Calculated results with some random noise added

{"compound": "zinc-blende GaP", "system": "Si_Ga substitution next to the P vacancy", "method": "approximate HSE06", "remark": "Si_Ga–v_P can rearrange into a lower defect", "0/-1 level relative to the VBM [eV]": 1.01}
{"compound": "4H-SiC", "space_group": "P63mc", "system": "complex of one Cl atom in place of a host C atom and a single Si atom replacing C at nearest-neighbour separation", "method": "approximate HSE06", "thermodynamic charge transition level (+3/+2) from the valence band [eV]": 1.49}
{"compound": "beta-Ga2O3", "space_group": "C2/m", "system": "nearest-neighbour configuration of a vacancy on the O sublattice and substitutional Al on the Ga site", "method": "approximate HSE06", "remark": "Al_Ga–v_O(+2) has rearranged away from the named sites", "E(+2/0) − E_VBM [eV]": 3.18}
{"compound": "diamond-cubic Ge", "space_group": "Fd-3m", "system": "vacancy left by a missing Ge atom directly beside a single N atom replacing Ge", "method": "approximate HSE06", "-2/-3 level, VBM-referenced [eV]": 1.05}
{"compound": "monoclinic ZrO2", "system": "first-neighbour pair formed by Ga substituting for Zr and the Ca_Zr substitutional defect", "method": "approximate HSE06", "remark": "the host may rearrange around Ca_Zr–Ga_Zr(+1); a lower state of Ca_Zr–Ga_Zr(+1) may be missing; the host may rearrange around Ca_Zr–Ga_Zr(0)", "E(+1/0) − E_VBM [eV]": 0.8}
{"compound": "wurtzite AlN", "space_group": "P63mc", "system": "N at an interstitial site immediately neighbouring a single S atom replacing N", "method": "approximate HSE06", "+1/0 level relative to the VBM [eV]": 1.2}
{"compound": "α-Al2O3", "system": "Cu_i interstitial", "method": "approximate HSE06", "+2/+1 charge-state transition energy above the VBM [eV]": 2.86}
{"compound": "monoclinic HfO2", "system": "calcium on the hafnium site next to lutetium in place of one hafnium atom", "method": "approximate HSE06", "remark": "the host may rearrange around Ca_Hf–Lu_Hf(0); the host may rearrange around Ca_Hf–Lu_Hf(-1)", "0/-1 level relative to the VBM [eV]": 0.82}
{"compound": "β-Si3N4", "system": "C on the N site paired with a vacancy on the N site", "method": "approximate HSE06", "thermodynamic -2/-3 level above the valence band [eV]": 5.27}
{"compound": "cuprite (Cu2O)", "system": "Zn_Cu substitution", "method": "approximate HSE06", "0/-1 charge-state transition energy above the VBM [eV]": 2.13}
{"compound": "wurtzite GaN", "space_group": "P63mc", "system": "first-neighbour pair formed by the Zn-on-Ga substitution and Li at a site normally held by Ga", "method": "approximate HSE06", "transition level above valence band (-1/-2) [eV]": 0.28}
{"compound": "α-quartz SiO2", "system": "H atom at an interstitial site beside Sn substituting for Si", "method": "approximate HSE06", "+1/0 level, VBM-referenced [eV]": 4.41}